Calculated results with some random noise added

Crystal; Space group; Case; Theory; Remark; Result
beta-Ga2O3; C2/m; Cl on O's site next to F on O's site; approximate HSE06; -; binding energy (positive if they attract) (between neutral defects) -0.62 eV
hexagonal BN; -; Sn interstitial migration, q=+2; approximate r²SCAN; -; migration barrier (within the (0 0 1) plane) 0.36 eV
baddeleyite (ZrO2); -; H_i–V_Zr; approximate HSE06; "the host may rearrange around v_Zr–H_i(0); the host may rearrange around v_Zr(0); v_Zr can rearrange into a lower defect"; binding energy (positive if they attract) (between neutral defects) 4.66 eV
o-HfO2; Pca2_1; Sr_Hf; approximate HSE06; the host may rearrange around Sr_Hf(+1); transition level below conduction band (+1/0) 5.73 eV
wurtzite AlN; P63mc; B on Al's site next to Zr on Al's site; approximate HSE06; -; transition level above valence band (0/-1) 5.08 eV
sapphire (Al2O3); -; Cl_O–Cl_O; approximate HSE06; at or just beyond a band edge in HSE06; transition level above valence band (0/-1) 8.28 eV
tetragonal GeO2; -; V_Ge–Sb_Ge; approximate HSE06; "the host may rearrange around Sb_Ge–v_Ge(0); the host may rearrange around v_Ge(-1); v_Ge can rearrange into a lower defect"; binding energy (positive if they attract) (Sb_Ge(+1) + v_Ge(-1) → Sb_Ge–v_Ge(0)) 1.05 eV
GaN; -; Be_Ga–B_Ga; approximate HSE06; -; binding energy (positive if they attract) (between neutral defects) 0.73 eV
4H-SiC; P6_3mc; defect pair of a vanadium dopant on a Si site and a Si-on-C antisite; approximate HSE06; -; transition level above valence band (+2/+1) 0.6 eV
cubic Sc2O3; Ia-3; N on O's site next to a vacancy of Sc; approximate HSE06; -; transition level above valence band (+4/+2) 1.2 eV
C; Fd-3m; O_C–O_C; approximate HSE06; -; binding energy (positive if they attract) (O_C(0) + O_C(0) → O_C–O_C(0)) 4.67 eV
sinoite (Si2N2O); -; V_O–F_O; approximate HSE06; -; binding energy (positive if they attract) (Fermi level at the valence band's top) -0.86 eV
Ge; -; F_i–N_Ge; approximate HSE06; -; binding energy (positive if they attract) (Fermi level at the valence band's top) 1.22 eV
zircon-type HfSiO4; -; Sn interstitial migration, q=+4; approximate r²SCAN; -; migration barrier (along [0 0 1]) 1.64 eV
bixbyite Y2O3; -; Ag interstitial migration, q=+1; approximate HSE06; -; migration barrier (in all three dimensions) 0.84 eV
GaAs; -; V_As; approximate HSE06; v_As can rearrange into a lower defect; transition level above valence band (+3/+1) -0.33 eV
ZnO; -; S_O–F_O; approximate HSE06; -; binding energy (positive if they attract) (Fermi level at mid-gap) -0.05 eV
AlAs; -; Si_Al–O_As; approximate HSE06; -; binding energy (positive if they attract) (O_As(+1) + Si_Al(+1) → O_As–Si_Al(+2)) -0.98 eV
rutile SnO2; P42/mnm; N on O's site next to interstitial H; approximate HSE06; -; binding energy (positive if they attract) (N_O(+1) + H_i(+1) → N_O–H_i(+2)) 0.28 eV
alpha-SnO; -; V_Sn–N_O; approximate HSE06; -; transition level below conduction band (-1/-3) 0.52 eV
2H-MoS2; -; V_S–Se_S; approximate HSE06; Se_S–v_S(-1) has its parts in two layers; transition level above valence band (0/-1) 0.73 eV
alpha-quartz SiO2; P3221; C on O's site next to Mg on Si's site; approximate HSE06; -; binding energy (positive if they attract) (C_O(0) + Mg_Si(-2) → C_O–Mg_Si(-2)) -0.49 eV
InGaZnO4; P2/m; Al on Ga's site next to F on O's site, an ordered alloy; approximate HSE06; -; binding energy (positive if they attract) (between neutral defects) 0.15 eV
zircon-type ZrSiO4; -; Al_Si–Al_Si; approximate HSE06; "Al_Si–Al_Si(+2) can rearrange into a lower defect; the host may rearrange around Al_Si–Al_Si(+2); the host may rearrange around Al_Si–Al_Si(+1)"; transition level above valence band (+2/+1) 0.11 eV